Output of a DFT surrogate (not first-principles results)

Calculations on As4H6P4 [C2/c] with ML-r2SCAN+rVV10 yield a conduction-band effective mass of 0.7 m₀.

With ML-r2SCAN+rVV10, we obtain for Sr5La2Br12Cl4 [P4/n] a conduction-band effective mass of 35 m₀.

With ML-r2SCAN+rVV10, we obtain for CeCl3·7H2O [P-1] a conduction-band effective mass of 39 m₀.

With ML-r2SCAN+rVV10, we obtain for NpHI2 [P2/c] a conduction-band effective mass of 8 m₀.

With ML-r2SCAN+rVV10, we obtain for Zr3W3Sb4Te10 [R3m] a conduction-band effective mass of 0.7 m₀.

With ML-r2SCAN, we obtain for ordered Hf0.5Ti0.5O2 [P21212] a conduction-band effective mass of 3 m₀.

Calculations on RbTaNb2O8 [C2/c] with ML-r2SCAN+rVV10 yield a conduction-band effective mass of 2.5 m₀.

With ML-r2SCAN, we obtain for Na2MgRhO4 [P2/c] a conduction-band effective mass of 8 m₀.

With ML-r2SCAN, we obtain for MgCoInS4 [C2/c] a conduction-band effective mass of 0.9 m₀.

Calculations on Ac2OSeF2 [P63/m] with ML-r2SCAN yield a conduction-band effective mass of 0.7 m₀.

With ML-r2SCAN+rVV10, we obtain for C12H11PtIN3O [C2/c] a conduction-band effective mass of 6 m₀.

Calculations on BiCrO4Cl [C2/m] with ML-r2SCAN+U yield a conduction-band effective mass of 3 m₀.

Calculations on CuCl2 [I-42d] with ML-r2SCAN+U+rVV10 yield a conduction-band effective mass of 9 m₀.

With ML-r2SCAN+rVV10, we obtain for SrCaZnBi2 [Cmc21] a conduction-band effective mass of 0.25 m₀.

Calculations on Sm3YSb4O16 [I41md] with ML-r2SCAN+rVV10 yield a conduction-band effective mass of 0.4 m₀.

Calculations on Lu2MgHfTe6 [P-31m] with ML-r2SCAN+rVV10 yield a conduction-band effective mass of 0.5 m₀.

With ML-r2SCAN+U, we obtain for Zn2TiO4 [C2/m] a conduction-band effective mass of 1.7 m₀.

With ML-r2SCAN, we obtain for Cs4K2Sr2O5 [P42/mnm] a conduction-band effective mass of 0.5 m₀.

Calculations on CrTh2(SO4)2(RuO3)2 [P-1] with ML-r2SCAN+U yield a conduction-band effective mass of 11 m₀.

Calculations on Bi21Sb4As3O48 [Pn-3] with ML-r2SCAN yield a conduction-band effective mass of 1.4 m₀.

Calculations on CsNaPb2Cl6 [R3] with ML-r2SCAN+rVV10 yield a conduction-band effective mass of 0.9 m₀.

Calculations on Y6SeO12 [Cmc21] with ML-r2SCAN yield a conduction-band effective mass of 1.0 m₀.

Calculations on K2RaIrW3O13 [I-4m2] with ML-r2SCAN yield a conduction-band effective mass of 5 m₀.

Calculations on NiBr2·2H2O [C2/m] with ML-r2SCAN+U+rVV10 yield a conduction-band effective mass of 6 m₀.